Crystal, Method, Remark, Electron barrier [eV]
P-31m Ta2N(10-10) on P-1 Mg2V2O7(001), ML-r2SCAN+rVV10 with HSE06 band edges, this method failed a lab check, 0.41
Pm-3n V3Sn(100) on I4/mmm Ba4As2O(001), ML-r2SCAN+rVV10 with HSE06 band edges, this method failed a lab check, 0.12
R-3c Ni3C(01-12)/F-43m GaSb(110), ML-r2SCAN+rVV10 with HSE06 band edges, this method failed a lab check, 0.48
P4/mmm TiAlN2(001) [rock salt (100)]/Pnma GaO2H(100), ML-r2SCAN+rVV10 with HSE06 band edges, this method failed a lab check, 0.33
Fm-3m Ca(111)/P63mc AlN(10-10), ML-r2SCAN+rVV10 with HSE06 band edges, this method failed a lab check, 2.52
P4/mmm TiAlN2(001) [rock salt (100)]/Fm-3m LiF(100), ML-r2SCAN+rVV10 with HSE06 band edges, this method failed a lab check, 3.47
Pbam Ru5Si3(110) on Fd-3m Ge(110), ML-r2SCAN+rVV10 with HSE06 band edges, this method failed a lab check, 0.61
P63/mmc Os(0001)/I41/a CaZnF4(112), ML-r2SCAN+rVV10 with HSE06 band edges, this method failed a lab check, 2.74
Fm-3m NbN(100)/P-421m BaSe3(100), ML-r2SCAN+rVV10 with HSE06 band edges, this method failed a lab check, 0.78
Fm-3m Co2FeAl(111)/I-4 ZnIn2Te4(100), ML-r2SCAN+rVV10 with HSE06 band edges, this method failed a lab check, 0.90
P-3m1 TiTe2(0001)/P63/mmc Zr2N2S(0001), ML-r2SCAN+rVV10 with HSE06 band edges, this method failed a lab check, 0.65
Pm-3m SrHg(100) on Cmc21 SrBi2Ta2O9(100), ML-r2SCAN+rVV10 with HSE06 band edges, this method failed a lab check, 0.48
Cmcm ZrSi2(001) on I-42d ZnGeAs2(100), ML-r2SCAN+rVV10 with HSE06 band edges, this method failed a lab check, 0.69
Ccce AuSn4(001) on Pbca HfO2(010), ML-r2SCAN+rVV10 with HSE06 band edges, this method failed a lab check, 1.57
P63/mmc Sm(0001) on P-3m1 La2O2Se(01-11), ML-r2SCAN+rVV10 with HSE06 band edges, this method failed a lab check; 4f levels left out, 0.51
Ccce AuSn4(010)/Pnma BaCu2Se2(100), ML-r2SCAN+rVV10 with HSE06 band edges, this method failed a lab check, 1.00
P63/mmc Zn(0001) on Pnma Ba3GeO(010), ML-r2SCAN+rVV10 with HSE06 band edges, this method failed a lab check, 0.63
P63/mmc Ta2GaC(0001)/P-1 In4Sn3O12(001), ML-r2SCAN+rVV10 with HSE06 band edges, this method failed a lab check, -0.61
Pm-3m SmRh(100)/F-43m BSb(110), ML-r2SCAN+rVV10 with HSE06 band edges, this method failed a lab check; 4f levels left out, 1.07
P63/mmc Ti(0001)/Pnma SrV2O6(100), ML-r2SCAN+rVV10 with HSE06 band edges, this method failed a lab check, 0.46
I4/mcm Nb5Si3(100)/Fm-3m KI(100), ML-r2SCAN+rVV10 with HSE06 band edges, this method failed a lab check, 0.99
Pm-3m HfRu(100)/R-3m Bi2Te3(0001), ML-r2SCAN+rVV10 with HSE06 band edges, this method failed a lab check, -0.59
"Fm-3m Ac(100) on Pnma SrSnO3(001), fit 2", ML-r2SCAN+rVV10 with HSE06 band edges, this method failed a lab check, -0.30
P63/mcm Hf5Ge3(10-10)/P42/mnm FeGa3(001), ML-r2SCAN+rVV10 with HSE06 band edges, this method failed a lab check, 0.50